# Neural-network predictions

BaNiGe (P3̄m1) by ML-r2SCAN -> direction-averaged coefficient of linear thermal expansion (CLTE) at room temperature 13 ppm/K
MgPd2Ga (Fm-3m) by ML-r²SCAN, quasi-harmonic to first order -> r²SCAN orientation-averaged coefficient of linear thermal expansion at room temperature 18 ppm/K
MnO₂ (manganese dioxide) (P2₁2₁2₁) by ML-r2SCAN -> direction-averaged coefficient of linear thermal expansion (CLTE) at room temperature 5 ppm/K
YPtAuZn (F4̄3m) by ML-r2SCAN -> direction-averaged coefficient of linear thermal expansion (CLTE) at room temperature 18 ppm/K
TaNiIn (Pnma) by ML-r²SCAN, quasi-harmonic to first order -> r²SCAN orientation-averaged coefficient of linear thermal expansion at room temperature 10 ppm/K
PdGeO3 (Pmma) by ML-r2SCAN -> direction-averaged coefficient of linear thermal expansion (CLTE) at room temperature 7 ppm/K
CrMn3Ir2 (C2/m) by ML-r²SCAN, quasi-harmonic to first order -> r²SCAN orientation-averaged coefficient of linear thermal expansion at room temperature 10 ppm/K
CrW2Se4S2 (Pc) by ML-r²SCAN+rVV10, quasi-harmonic to first order -> r²SCAN orientation-averaged coefficient of linear thermal expansion at room temperature 8 ppm/K
NaTh₂S₃ (C2/m) by ML-r²SCAN, quasi-harmonic to first order -> r²SCAN orientation-averaged coefficient of linear thermal expansion at room temperature 13 ppm/K
Y₂Co₂Zn (C2/c) by ML-r2SCAN -> direction-averaged coefficient of linear thermal expansion (CLTE) at room temperature 12 ppm/K
Sr₄Re₆O₁₉ (I23) by ML-r²SCAN, quasi-harmonic to first order -> r²SCAN orientation-averaged coefficient of linear thermal expansion at room temperature 5 ppm/K
HW2N (P-31m) by ML-r²SCAN, quasi-harmonic to first order -> r²SCAN orientation-averaged coefficient of linear thermal expansion at room temperature 5 ppm/K
Rb₃Eu(PO₄)₂ (P3̄m1) by ML-r2SCAN -> direction-averaged coefficient of linear thermal expansion (CLTE) at room temperature 16 ppm/K
Na₁₉Sm₁₃Bi₈O₄₀ (P1) by ML-r²SCAN+rVV10, quasi-harmonic to first order -> r²SCAN orientation-averaged coefficient of linear thermal expansion at room temperature 6 ppm/K
Ba₉Sr₆V₁₀O₄₀ (P1) by ML-r2SCAN -> direction-averaged coefficient of linear thermal expansion (CLTE) at room temperature 14 ppm/K
Ba₄AgAu (C2/c) by ML-r²SCAN, quasi-harmonic to first order -> r²SCAN orientation-averaged coefficient of linear thermal expansion at room temperature 19 ppm/K
MnAl₂VCo₂ (Pnma) by ML-r²SCAN, quasi-harmonic to first order -> r²SCAN orientation-averaged coefficient of linear thermal expansion at room temperature 11 ppm/K
TiCuGe (P4/nmm) by ML-r²SCAN, quasi-harmonic to first order -> r²SCAN orientation-averaged coefficient of linear thermal expansion at room temperature 11 ppm/K
HoAcO₃ (R3̄c) by ML-r²SCAN, quasi-harmonic to first order -> r²SCAN orientation-averaged coefficient of linear thermal expansion at room temperature 8 ppm/K
Rb2CdSnS4 (I-42m) by ML-r2SCAN -> direction-averaged coefficient of linear thermal expansion (CLTE) at room temperature 22 ppm/K
Ba9ZnIn2Sn7Bi9Sb4 (C2/m) by ML-r²SCAN+rVV10, quasi-harmonic to first order -> r²SCAN orientation-averaged coefficient of linear thermal expansion at room temperature 16 ppm/K
Cs₂Be₅Si₃As₆P₂ (I4̄2d) by ML-r2SCAN -> direction-averaged coefficient of linear thermal expansion (CLTE) at room temperature 10 ppm/K
YVO₄ (yttrium orthovanadate) (I4₁/a) by ML-r²SCAN, quasi-harmonic to first order -> r²SCAN orientation-averaged coefficient of linear thermal expansion at room temperature 7 ppm/K
La₃NbO₇ (C222₁) by ML-r²SCAN, quasi-harmonic to first order -> r²SCAN orientation-averaged coefficient of linear thermal expansion at room temperature 6 ppm/K